BSbH2O4 (No. 31), at 300 K by ML-r2SCAN -> median phonon scattering time for heat-carrying modes 8.4 ps
TlAuF4 (No. 198), at 300 K by ML-r2SCAN -> median phonon scattering time for heat-carrying modes 4.4 ps
HgFe3Se4 (No. 8), at 300 K by ML-r2SCAN -> median phonon scattering time for heat-carrying modes 9.8 ps
CoAsS3 (No. 62), at 300 K by ML-r2SCAN -> median phonon scattering time for heat-carrying modes 6.2 ps
MoO(AsO4) (No. 85), at 300 K by ML-r2SCAN+U+rVV10 -> median phonon scattering time for heat-carrying modes 12.4 ps
SrGaAgSe2S (No. 63), at 300 K by ML-r2SCAN -> median phonon scattering time for heat-carrying modes 4.3 ps
MgBeTe2 (No. 122), at 300 K by ML-r2SCAN -> median phonon scattering time for heat-carrying modes 62 ps
Fe2OsO5 (No. 15), at 300 K by ML-r2SCAN+U -> median phonon scattering time for heat-carrying modes 12.0 ps
strontium bromide (No. 186), at 300 K by ML-r2SCAN+rVV10 -> median phonon scattering time for heat-carrying modes 6.0 ps
FeIn(PO4)2 (No. 119), at 300 K by ML-r2SCAN -> median phonon scattering time for heat-carrying modes 3.60 ps
Ga2GeO5 (No. 166), at 300 K by ML-r2SCAN -> median phonon scattering time for heat-carrying modes 7.7 ps
Rb5NaNiSi2O8 (P1), at 300 K by ML-r2SCAN+U -> median phonon scattering time for heat-carrying modes 2.51 ps
BiDy3S6 (No. 166), at 300 K by ML-r2SCAN -> median phonon scattering time for heat-carrying modes 22.2 ps
RaSnV2O8 (No. 147), at 300 K by ML-r2SCAN -> median phonon scattering time for heat-carrying modes 1.62 ps
Ba2AuInO5 (Ima2), at 300 K by ML-r2SCAN+U -> median phonon scattering time for heat-carrying modes 7.9 ps
Na2RaP4O12 (No. 125), at 300 K by ML-r2SCAN -> median phonon scattering time for heat-carrying modes 3.74 ps